We used a machine-learned model to estimate what the named method would give for every value below; these are not calculations or measurements. Some random noise has been added.

In ML-HSE06, the pair binding energy associated with Mn at a site normally held by Si directly beside Ag on the Si sublattice in silicon (remark: all defects neutral) is about 0.5 eV.
For Au at a site normally held by Ge in the first coordination shell of a single Au atom replacing Ge in Ge (Fd-3m), the ML-HSE06 pair binding strength (energy by which the neutral pair lies below its separate neutral constituents) is 0.4 eV.
Next is the defect in silicon made by adding an extra F atom between lattice sites to a vacancy whose nearest neighbours include four Zn, where ML-HSE06 puts the trapping energy (energy released when the neutral cluster binds one more neutral interstitial) at 2.6 eV.
Q: What is the ML-HSE06 binding energy for Ge (Fd-3m) with Zn occupying one Ge site sitting right next to substitutional Y (remark: all defects neutral)? A: 1.4 eV.
According to ML-HSE06, the cluster binding energy (isolated neutral vacancy and dopants minus the neutral cluster) for a cluster of two Al and one Zn substituted next to a vacancy in silicon equals about 4.5 eV.
The ML-HSE06 functional places the stepwise interstitial binding energy for the defect in germanium made by adding Cl at an interstitial site to a single AsV defect (remark: all defects neutral) at 3.14 eV.
Going by ML-HSE06, the binding energy (separated minus paired, all defects neutral) for the 1NN complex of one O atom in place of a host Ge atom with the Ba_Ge substitutional defect in germanium should be about 3.2 eV.
Applied to one Pd atom in an interstitial position and substitutional Zr on neighbouring sites in germanium (remark: all defects neutral), ML-HSE06 gives the binding energy as 1.9 eV.
